Crystal & Symmetry & Functional & Formation enthalpy [eV atom⁻¹] \\
\hline
Zn2Be3Ge2Si3N10 & Pmc21 & ML-HSE & -0.85 \\
cesium rubidium europium chloride Cs2RbEuCl6 & Fm-3m & ML-r2SCAN+rVV10 & -2.37 \\
YZr4Sc2InS9 & R-3m & ML-r²SCAN & -1.85 \\
Ta3Mn3Nb6CrAs7 & P21 & ML-r²SCAN & -0.55 \\
magnesium vanadium fluoride MgV2F12 & P21 & ML-r2SCAN+U+rVV10 & -2.97 \\
intermetallic NbAlPd & C2/c & ML-r²SCAN & -0.54 \\
Ta9C3O8 & P21/c & ML-r2SCAN+rVV10 & -1.96 \\
tungsten vanadium germanide W4VGe2 & Ima2 & ML-r²SCAN & -0.01 \\
LiSiO(OH)3 & Pc & ML-r²SCAN & -1.95 \\
Na4Tl3P2Pd17 & Cmmm & ML-r²SCAN & -0.34 \\
C8H13Cl2NO & P21 & ML-r2SCAN+rVV10 & -0.29 \\
Hf3Mn2Ga6 & Pmmn & ML-r²SCAN & -0.44 \\
antiperovskite Co3GaN & - & ML-r²SCAN & -0.08 \\
Bi16Zr7GeO40 & Cm & ML-r2SCANh & -2.05 \\
lanthanum platinum hafnium nitride LaPtHfN3 & P-1 & ML-r²SCAN & -1.31 \\
intermetallic Y3MgAl2 & P-3m1 & ML-r²SCAN & -0.37 \\